NaGaSi2O6 (space group Pbca), interstitial S / an ML model of the study of a defect (r2SCAN, against HSE06's band edges) (remark: further charges may be stable) / defect's formation energy in mid-gap, under the growth that favours it 4.64 eV
rhombohedral alumina(0001) grown on lead selenide (100) / ML-r2SCAN+rVV10 (remark: this method failed a lab check) / work of separation 0.91 J/m²